Learned estimates of DFT results for materials that may not exist (not simulated directly):

When Sn as a dilute alloying solute in Ir in Fm-3m is calculated with ML-r2SCAN, the heat of solution from its element is 0.57 eV.